Rough figures, taken from calculations and perturbed at random

monoclinic ZrO2, Cl atom occupying an O site next to Sc replacing a Zr atom / approximate HSE06 / complex binding energy for total charge 0: 0.95 eV
beta-Ga2O3, interstitial H beside F replacing an O atom / approximate HSE06 / complex binding energy for total charge +2: -0.17 eV
ZnSe [F-43m], +2 state of Ru in interstitial configuration, zinc-blende / approximate HSE06 (remark: The program warned of excitonic_instability at the lowest form or on the highest hop, so an electronic state may not be the lowest; At the highest saddle the closed shell isn't the lowest electronic state; If the spin changes on the way, to 2 unpaired electrons, the barrier in r2SCAN in the smaller cell could be as low as 1.50 eV; If the spin changes on the way, to 4 unpaired electrons, the barrier in r2SCAN could be as low as 1.34 eV) / migration barrier (in all three dimensions): 2.06 eV
polar orthorhombic HfO2, complex of substitutional Al on the Hf sublattice and substitutional N on the O sublattice / approximate HSE06 / defect-pair binding energy for Al_Hf(-1) + N_O(0) → Al_Hf–N_O(-1): 0.67 eV
Hf0.5Zr0.5O2 in hafnia's polar orthorhombic form, with Hf and Zr in alternate (001) planes, first-neighbour pair formed by an interstitial H atom and a single Sc atom replacing Hf / approximate HSE06 / binding energy for E_F pinned at the conduction band's bottom: -0.25 eV
h-BN [P63/mmc], V_B-V_N complex / approximate HSE06 (remark: the host may rearrange around v_B–v_N(+2); v_B can rearrange into a lower defect) / pair binding energy (v_B(0) + v_N(+1) + h⁺ → v_B–v_N(+2)): 3.71 eV
4H-SiC, Ga replacing a Si atom next to interstitial O / approximate HSE06 / charge-conserving binding energy for Ga_Si(-1) + O_i(-2) → Ga_Si–O_i(-3): -0.85 eV
TiO2 [I41/amd], Ta_Ti–V_Ti pair, q = -3, anatase / approximate r2SCAN (remark: The r2SCAN search in 96 sites also met a path whose top is at only about 2.3 eV) / migration barrier (along [1 0 0]): 3 eV
α-Al2O3 [R-3c], F on O's site next to a vacancy of O / approximate HSE06 / transition level above valence band (+3/+2): 3.4 eV
α-quartz SiO2, 1NN complex of Ge on the Si sublattice with the P-on-Si substitution / approximate HSE06 / binding energy evaluated at the valence band's top: 0.18 eV
C-type Sc2O3, one Mg atom in place of a host Sc atom directly beside Mg on the Sc sublattice / approximate HSE06 / complex binding energy with E_F at the conduction band's bottom: -0.46 eV
cuprite Cu2O, single H interstitial next to a single O vacancy / approximate HSE06 (remark: the atom fills the vacancy) / depth of the +1/-1 level below the CBM: 0.21 eV
diamond, +1 state of the In_C–V_C complex / approximate r2SCAN (remark: At the highest saddle the closed shell isn't the lowest electronic state) / migration energy (in all three dimensions): 11.68 eV
Ge [Fd-3m], Ag in interstitial configuration, q = +1, diamond-cubic / approximate HSE06 / activation energy for migration (in all three dimensions): 0.03 eV
A-type La2O3, Al in place of one La atom paired with substitutional Ge on the La sublattice / approximate HSE06 / binding energy of the complex formed via Al_La(0) + Ge_La(-3) → Al_La–Ge_La(-3): 0.57 eV
silicon, one Se atom in place of a host Si atom paired with Zn at a site normally held by Si at nearest-neighbour distance / approximate HSE06 / binding energy (positive if they attract) (Se_Si(+1) + Zn_Si(-1) → Se_Si–Zn_Si(0)): 2.27 eV